2L-PTeO4(OH); ML-r2SCAN+rVV10 (remark: this method failed a lab check); work of adhesion (W_ad): 0.36 J m-2
tetragonal AlGaZnS4 [I-4]; ML-hybrid DFT (HSE06); estimated VBM–CBM gap: 3.9 eV
orthorhombic HgNdCsSe3 [Cmcm]; ML-r2SCAN+rVV10; ΔH_f: -1.5 eV per atom
solid solution of indium in silver at a temperature of 450 K; ML-DFT (r2SCAN); intergranular segregation free energy: -0.1 eV
orthorhombic CaGaO4B [Ccc2], substitutional Ir on the B site; ML-hybrid DFT (HSE06) (remark: further charges may be stable); E(-/0) - E_VBM: 4.5 eV
PtTe–arsenene monolayer interface; ML-r2SCAN+rVV10 with HSE06 band edges (remark: this method failed a lab check); Schottky barrier Φ_n: 1.1 eV
monoclinic ordered W0.5Mo0.5S4 [Pc], substitutional Ni on the W site; ML-r2SCAN+rVV10 with HSE06 band edges (remark: further charges may be stable); E(0/+) - E_VBM: 0.3 eV
MoVTc2 [Fm-3m], (221) surface; ML-DFT (r2SCAN); work function φ: 4.2 eV
N16H12O5Zn [P21]; ML-r2SCAN+rVV10; valence-band hole effective mass: 12 m_e
Er5Ga3/6H-SiC (0001) interface; ML-DFT (r2SCAN); interfacial energy: 1.3 J m-2
RbLaS2 (10-11) [R-3m]/W (111) [Im-3m], fit 2; ML-r2SCAN+rVV10 (remark: this method failed a lab check); ideal work of separation (W_sep): 1.5 J m-2
cubic In2La [Fd-3m]; ML-r2SCAN, quasi-harmonic to first order; r²SCAN orientation-averaged coefficient of linear thermal expansion at room temperature: 15 ppm/°C
CuAlS2 [I-42d], interstitial S; ML-DD-RSH-CAM (remark: further charges may be stable); E(0/+) - E_VBM: 0.8 eV
Rb4BiAl(IO3)10 [C2], (210) surface; ML-DFT (r2SCAN); IP: 6.3 eV
non-crystalline Mg0.64Si0.22Al0.14O1.29; an ML model of a learned potential; mass per unit volume: 2.8 g/cm3
In0.875Al0.125As0.6875P0.3125/In0.3125Al0.4375Ga0.25As on In0.625Al0.375As(001); ML-HSE06+SOC (remark: this method failed a lab check); conduction band offset ΔE_c (positive if lower in In0.875Al0.125As0.6875P0.3125): 0.3 eV